A fitted model's guesses (not calculations):

ML-r2SCAN+rVV10 run on amorphous B66Mg19Zn15 oxide (remark: a learned potential made the glass) finished: density = 2.73 g/cm³